Within ML-r2SCAN, BaAg2Pd6 (P4/mmm, #123) is found to have a Drude plasma energy ħΩ_p of 3.66 eV.
BaSn3S6 (P63/mcm, #193) was studied in ML-r2SCAN, where its Drude plasma energy ħΩ_p equals 2.24 eV.